Compound  Space group  System  Method  Remark  Result
Mo2GaC(0001) [P63/mmc]/InP(110) [F-43m]  -  -  ML-r2SCAN+rVV10  this method failed a lab check  work of separation W_sep 3.12 J m-2
monoclinic CaLu2SiO6  C2/c  -  ML-r2SCAN  -  enthalpy of formation -3.52 eV atom⁻¹
monoclinic gallium sulfide (Ga3S7)  Pc  (010) face  ML-r2SCAN+rVV10  -  VBM depth below vacuum 5.79 eV
KCl(110) [Fm-3m]/SrHfO3(010) [Pnma]  -  -  ML-r2SCAN+rVV10  this method failed a lab check  work of separation W_sep 0.81 J m-2